Machine-learning estimates for real and hypothetical materials (not first-principles results).

| crystal | space group | system | theory | volumetric heat capacity at constant volume [MJ/(m³ K)] |
|---|---|---|---|---|
| CaCuPb14O16 | Pmmm | at 300 K | ML-DFT-r2SCAN | 2.01 |
| ordered Rb₁₀La₂SnSb₂.₅P₁.₅Au₃ | P1̄ | T = 300 K | ML-r²SCAN+rVV10 | 1.07 |
| Ba₄TeI₆ | P6₃mc | T = 300 K | ML-r²SCAN+rVV10 | 0.96 |
| Mg₂FeB₃S₂O₁₄ | Pbcm | T = 300 K | ML-DFT-r2SCAN | 2.33 |
| SnPbI₄ | C2/m | T = 300 K | ML-r²SCAN+rVV10 | 0.98 |
| K5GdO4 | Pmmn | at 300 K | ML-DFT-r2SCAN | 1.70 |
| Ca₃OS₂ | P3̄m1 | T = 300 K | ML-r²SCAN+rVV10 | 1.87 |
| V₄Te₃S₃O₂₂ | P1̄ | T = 300 K | ML-r²SCAN+rVV10 | 2.18 |
| Bi₂AsPO₆ | Pc | T = 300 K | ML-DFT-r2SCAN | 2.06 |
| ordered Ba₀.₇₅Sr₀.₂₅CaSi₀.₇₅Sn₀.₂₅ | P2₁ | T = 300 K | ML-DFT-r2SCAN | 1.17 |
| ZnFeO₂ | P1̄ | T = 300 K | ML-r²SCAN+U | 3.05 |
| NiGeO₃ | C2/m | T = 300 K | ML-r²SCAN+rVV10 | 2.83 |
| YbDy₂O₄Cl | P4/mmm | T = 300 K | ML-DFT-r2SCAN | 2.22 |
| Sr₂ZnSiS₅ | P2₁ | T = 300 K | ML-r²SCAN+rVV10 | 1.60 |
| NaUCr₂O₆ | P2₁/c | T = 300 K | ML-r²SCAN+rVV10 | 2.86 |
| ScLa₂OsO₆ | Imma | T = 300 K | ML-DFT-r2SCAN | 2.53 |